Surrogate-model predictions

formula; symmetry; system; theory; remark; result
hexagonal La2O3; P-3m1; Ca atom occupying a La site next to F substituting for O; ML-predicted HSE06; shallow levels aren't counted; E(0/-2) − E_VBM 5.12 eV
quartz-type GeO2; -; complex of a Si atom occupying an O site and Ti substituting for Ge; ML-predicted HSE06; -; binding energy with the Fermi level at the host's own trapped hole's level 1.51 eV
diamond; -; Ag on C's site next to B on C's site; estimated HSE06; shallow levels aren't counted; -2/-3 level relative to the VBM 4.73 eV
rutile TiO2; -; nearest-neighbor pair of a Co_i interstitial and substitutional N on the O sublattice; ML-estimated HSE06; shallow levels aren't counted; energy of the +7/+6 transition above the valence band top 1.34 eV
polar orthorhombic HfO2; -; complex of Ca occupying one Hf site and the H_i defect at nearest-neighbour separation; ML-HSE06; -; binding energy at E_F = the host's own trapped hole's level 0.54 eV
AlN; -; diffusing Re interstitials in the +1 charge state, wurtzite; surrogate r2SCAN; -; activation energy for migration 2.19 eV
rhombohedral perovskite LaAlO3; -; As on O's site next to Si on Al's site; surrogate HSE06; -; binding energy associated with As_O(0) + Si_Al(+1) → As_O–Si_Al(+1) 0.35 eV
bulk hexagonal BN; -; nearest-neighbour configuration of Zr occupying one B site and Hf at a site normally held by B; ML-estimated HSE06; -; binding energy for all-neutral constituents 1.79 eV